A fitted model's guesses for materials that may not exist (not calculations).

## MgZrAl4V2B4 (space group Cmmm, #65)
ML-r²SCAN results
shear modulus: 118 GPa

## interface of In0.125Al0.625Ga0.25As with In0.3125Al0.6875As0.25P0.75, strained to AlAs0.875P0.125 (001)
ML-HSE06 + spin-orbit coupling results
remark: this method failed a lab check
hole barrier from the first layer into the second: 0.42 eV

## ordered Ga0.75Al0.25Sb (space group P-43m, #215)
ML-r²SCAN results
electronic permittivity by r2SCAN: 13.7

## amorphous Al25B6.1Zr3.4P3.4O62
ML-r²SCAN results
remark: a learned potential made the glass
static dielectric constant: 8.1

## aluminum containing dissolved oxygen at 900 kelvin
ML-r²SCAN results
free energy of segregation to grain boundaries: -0.29 eV

## Au2O(SeO3)2 (space group Pba2), F on O's site
ML-DD-RSH-CAM results
remark: further charges may be stable
transition level above valence band (0/-1): 3.08 eV

## Fe (110) on top of CaF2 (111) (fluorite type)
ML-r2SCAN+rVV10 with HSE06 band edges results
electron barrier: 3.43 eV

## Be (space group Pm-3n), dilute Sr solute
ML-r²SCAN results
heat of solution from its element: 5.65 eV

## Y3SnS6 (space group Cmc2_1, #36)
ML-r2SCAN, from the Fermi surface results
mean plasma frequency: 1.30 eV

## crystalline AgPt/a-ZrO2, interfacial oxygen 7 nm⁻²
ML-r²SCAN results
remark: a learned potential made the glass; this method failed a lab check
effective work function: 6.21 eV

## Mn2PdBe2Ga (space group P4/mmm, #123)
ML-r²SCAN results
bulk modulus: 117 GPa

## Ba3YCo3HgO10 (space group R-3, #148), at T = 300 K
ML-r²SCAN results
isotopically pure lattice thermal conductivity: 1.72 W/(m K)

## Nb2Se3 contact on Cd2SeTe (001)
ML-r²SCAN results
interface energy: 0.64 J/m²

## C15H16FeO2 (space group P2_1, #4)
ML-r2SCAN+rVV10 results
mean electron effective mass: 8.7 electron masses

## ReSi (space group P-6m2), (11-22) surface
ML-r²SCAN results
work function: 4.72 eV

## RhAgZnGa (space group Pmmm, #47)
ML-r²SCAN results
formation energy: -0.30 eV per atom

## amorphous Mg18.1Hf13Zr8.3O60.6
ML-r2SCAN with HSE06's shift results
remark: a learned potential made the glass; this method failed a lab check
estimated Tauc gap: 5.45 eV

## AgSr4Si4N8F (space group Cc)
ML-r²SCAN results
electronic permittivity: 4.44

## V2ZnSi2S6O (space group C2/c, #15)
ML-r2SCAN+U results
formation energy: -1.16 eV per atom

## Sc3RuC4 contact on Si (001), with Ag segregation
ML-r2SCAN with HSE06 band edges results
remark: this method failed a lab check
electron barrier: 0.27 eV

## AuGa on ZnTe(110)
ML-r²SCAN results
interface energy: 0.67 J/m²

## Fm-3m Cs2PbCl6(110) on C2/c Y2SiO5(20-1)
ML-r2SCAN+rVV10 with HSE06 band edges results
valence offset (film less substrate): -0.96 eV

## Cs2InF6 (space group P-62m)
ML-r²SCAN results
estimated band gap: 0.03 eV

## CuAg9Au2 (space group P-1, #2)
ML-r²SCAN results
formation energy: 0.00 eV per atom

## GaRu2O6 (space group Cmmm, #65)
ML-r²SCAN results
bulk modulus: 239 GPa

## interface of β-Ga2O3 with β-Al1.25In0.5Ga0.25O3, strained to β-Ga2O3 (010)
an ML model of a dielectric-dependent hybrid + spin-orbit coupling results
remark: this method failed a lab check
hole barrier from the first layer into the second: 0.14 eV

## amorphous Ta87Ni13 oxide
ML-r2SCAN+rVV10 results
remark: a learned potential made the glass
density: 7.49 g/cm³

## film of Pt6Si5 (001) on Ba2TiO4 (10-1)
ML-r2SCAN+rVV10 results
remark: this method failed a lab check
work of separation: 1.65 J/m²

## TiC (100)–single-layer Sb2Te3 interface
ML-r2SCAN+rVV10 with HSE06 band edges results
remark: this method failed a lab check
electron barrier: 0.01 eV

## Ba3Sb11 (space group R3, #146)
ML-r²SCAN results
plasma frequency: 1.86 eV

## MgZn21In2Cu15 (space group Imm2, #44)
ML-r²SCAN results
shear modulus: 43.7 GPa

## chalcopyrite Ga0.5Al0.5N, Mn substituting for Ga
ML-HSE06 results
remark: further charges may be stable
transition level above valence band (+1/0): 1.16 eV